Estimated by a model fitted to DFT

La(111) on top of LaOBr(001) (matlockite type) / estimated r2SCAN+rVV10 (remark: this method failed a lab check: a work of adhesion's change between two substrates) / ideal work of separation: 0.6 J/m^2
La(111) on top of Li2CO3(001) (zabuyelite type) / estimated r2SCAN+rVV10 (remark: this method failed a lab check: a work of adhesion's change between two substrates) / ideal work of separation: 0.5 J/m^2
P21/c As2S3(010) on top of Fm-3m PbS(110) / estimated r2SCAN+rVV10 / ideal work of separation: 0.4 J/m^2
I4/m Ti4O5(100) on top of I4122 CdAs2(100) / estimated r2SCAN+rVV10 (remark: this method failed a lab check: work of separation) / ideal work of separation: 1.4 J/m^2
P4/mmm PdHg(101) on top of Pm-3m ScPt3(110) / estimated r2SCAN+rVV10 / ideal work of separation: 2.8 J/m^2
TiAl(101) on top of TiN(110) (rock salt type) / estimated r2SCAN+rVV10 (remark: this method has passed no lab check, and failed one on pairs that react) / ideal work of separation: 3.5 J/m^2
Fm-3m ThN(100) on top of P-3m1 MgI2(0001) / estimated r2SCAN+rVV10 (remark: this method failed a lab check: work of separation) / ideal work of separation: 0.5 J/m^2
Fd-3m Bi2Ir2O7(110) on C2/m CuAl(001) / estimated r2SCAN+rVV10 / ideal work of separation: 3.2 J/m^2
P6/mmm MgB2(0001) on Fm-3m SrSe(100) / estimated r2SCAN+rVV10 (remark: this method failed a lab check: work of separation) / ideal work of separation: 0.8 J/m^2
P4/mmm CoPt(100) on top of P6/mmm LaGa2(0001) / estimated r2SCAN+rVV10 / ideal work of separation: 3.9 J/m^2
R-3c InF3(01-12) on top of Cm ScAl3N4(010) [wurtzite (11-20)] / estimated r2SCAN+rVV10 / ideal work of separation: 2.6 J/m^2
C2/c Lu2SiO5(20-1) on top of C2/c Y2GeO5(20-1) / estimated r2SCAN+rVV10 / ideal work of separation: 3 J/m^2
P21/c Ca3WO6(010) on top of Pm-3m RbAu(110) / estimated r2SCAN+rVV10 / ideal work of separation: 0.9 J/m^2
Pm-3m LaPb3(100) on top of Pnma ScAlO3(100) / estimated r2SCAN+rVV10 (remark: this method failed a lab check: work of separation) / ideal work of separation: 1.4 J/m^2
Fm-3m HoAs(100) on top of P63/mmc Hf3Al3C5(0001) / estimated r2SCAN+rVV10 / ideal work of separation: 1.8 J/m^2
P6/mmm LaCu2(0001) on top of Fm-3m Cs2TeCl6(111) / estimated r2SCAN+rVV10 (remark: this method failed a lab check: work of separation) / ideal work of separation: 2.2 J/m^2
P63/mmc Ti2GaC(0001) on top of Pnma PtGe(011) / estimated r2SCAN+rVV10 / ideal work of separation: 3.8 J/m^2
Fd-3m PrPt2(100) on top of R-3 La4Ti3O12(10-14) / estimated r2SCAN+rVV10 (remark: this method failed a lab check: work of separation) / ideal work of separation: 2.3 J/m^2
I-42d CuGaSe2(101) on top of F-43m ZnSe(110) / estimated r2SCAN+rVV10 / ideal work of separation: 0.3 J/m^2
Fd-3m SrPd2(111) on P63/mmc BaNiO3(10-10) / estimated r2SCAN+rVV10 (remark: this method failed a lab check: work of separation) / ideal work of separation: 2 J/m^2
P21/m NbSe3(001) on top of Fm-3m Cu(110) / estimated r2SCAN+rVV10 / ideal work of separation: 1.7 J/m^2
Pnma PtGe(101) on top of Cmcm Y3Ge4(001) / estimated r2SCAN+rVV10 / ideal work of separation: 2.3 J/m^2
Pm-3m ZrRh3(111) on R-3m Sb2Te2Se(0001) / estimated r2SCAN+rVV10 (remark: this method failed a lab check: work of separation) / ideal work of separation: 1.7 J/m^2
I4/mmm TaNi2(110) on top of Fm-3m NdTe(100) / estimated r2SCAN+rVV10 / ideal work of separation: 2.1 J/m^2